Neural-network predictions for known or invented materials.

Crystal, Space group, Functional, Result
Zr2TiMn2Fe4Si3, P21/m, ML-r2SCAN, optical absorption per unit volume of a small spherical particle in water between 700 and 1350 nm 4.43 μm²/μm³
W2FePd, P4/mmm, ML-r²SCAN+rVV10, largest atom-resolved magnetic moment 2.36 μ_B